Estimated by a model fitted to DFT

[ML-estimated r2SCAN+rVV10] Pm-3n V3Sb(111) on P6/mmm LaGa2(10-11): work of separation = 2.8 J/m²
[ML-estimated r2SCAN+rVV10] tetragonal Zr3GeO8 (001) with a monoclinic MnPS3 (001) overlayer: work of separation = 0.3 J/m²
[ML-estimated r2SCAN+rVV10] tetragonal Ta4N5 (001) with a face-centered cubic Pt (100) overlayer: work of separation = 3.45 J/m²
[ML-estimated r2SCAN+rVV10] Cu(111) on Y2SiO5(001) (X2 oxyorthosilicate structure) (remark: this method failed a lab check: a work of adhesion's change between two substrates): work of separation = 0.9 J/m²
[ML-estimated r2SCAN+rVV10] tetragonal HfH2 (101) with a cubic ZrC (100) overlayer: work of separation = 2.16 J/m²
[ML-estimated r2SCAN+rVV10] Fm-3m Cu(111) on P3121 B2O3(01-11) (remark: this method failed a lab check: work of separation): work of separation = 0.38 J/m²
[ML-estimated r2SCAN+rVV10] tetragonal AgAuF4 (110) with an orthorhombic Ru5Si3 (110) overlayer (remark: this method failed a lab check: work of separation): work of separation = 2.01 J/m²
[ML-estimated r2SCAN+rVV10] monoclinic NbSe3 (001) with a tetragonal Nb5Se4 (110) overlayer: work of separation = 0.7 J/m²
[ML-estimated r2SCAN+rVV10] MoSi2-type OsAl2 (001) with a hexagonal GaN (10-10) overlayer: work of separation = 2.66 J/m²
[ML-estimated r2SCAN+rVV10] trigonal GeO2 (10-11) with a cubic CaO (100) overlayer: work of separation = 1.79 J/m²
[ML-estimated r2SCAN+rVV10] Fd-3m Mg2GeO4(110) on C2/m MgV2O6(001): work of separation = 1.07 J/m²
[ML-estimated r2SCAN+rVV10] Cmc21 Gd3GaO6(110) on Pmn21 Ag3PSe4(110): work of separation = 0.67 J/m²